Q: What does ML-r²SCAN give for ZnAg2La (P6_3/mmc, #194)?
A: The wavelength of the dip in R(λ) is 465 nm.

Task: estimate the ML-r²SCAN result for GaRu2Tm (Fm-3m, #225).
Answer: wavelength of the dip in R(λ) 526 nm

Task: estimate the ML-r²SCAN result for ordered Hf0.5Ti1.5Sn2PoTe3 (Cm, #8).
Answer: wavelength of the dip in R(λ) 524 nm

Task: estimate the ML-r²SCAN result for Mg5GaSi3Sn (R3m, #160).
Answer: wavelength of the dip in R(λ) 605 nm

Q: What does ML-r²SCAN give for SrCaAlZn5Co2 (P3m1)?
A: The wavelength of the dip in R(λ) is 499 nm.

Task: estimate the ML-r²SCAN result for ZnRuSc4 (P4/mmm, #123).
Answer: wavelength of the dip in R(λ) 451 nm

Q: What does ML-r²SCAN give for Ge2CuAl2 (C2/c, #15)?
A: The wavelength of the dip in R(λ) is 623 nm.

Q: What does ML-r²SCAN+rVV10 give for ordered ZrTe0.75S0.25 (Cmmm, #65)?
A: The wavelength of the dip in R(λ) is 415 nm.

Q: What does ML-r²SCAN give for Ca2Zn3Ga4Al (P-4m2)?
A: The wavelength of the dip in R(λ) is 559 nm.

Task: estimate the ML-r²SCAN result for Zn3NiY3Si2 (P-62m, #189).
Answer: wavelength of the dip in R(λ) 559 nm

Task: estimate the ML-r²SCAN+U result for Ti3Mn2SrPo9 (P-3m1, #164).
Answer: wavelength of the dip in R(λ) 551 nm

Task: estimate the ML-r²SCAN result for Rh9Ir3Co16Al4 (P3m1, #156).
Answer: wavelength of the dip in R(λ) 560 nm

Q: What does ML-r²SCAN give for WTiZr (Imma, #74)?
A: The wavelength of the dip in R(λ) is 700 nm.

Task: estimate the ML-r²SCAN result for V5Sr2O9 (P4/mmm, #123).
Answer: wavelength of the dip in R(λ) 518 nm

Q: What does ML-r²SCAN give for Pt9PdSnV2 (R-3m, #166)?
A: The wavelength of the dip in R(λ) is 541 nm.

Task: estimate the ML-r²SCAN result for Pt5ZrAs (P4/mmm, #123).
Answer: wavelength of the dip in R(λ) 558 nm